Machine-learning estimates, not calculations

3C-SiC, Bi on the C site paired with a C vacancy [+1] | ML-predicted r2SCAN | kinetic barrier to long-range diffusion 6.57 eV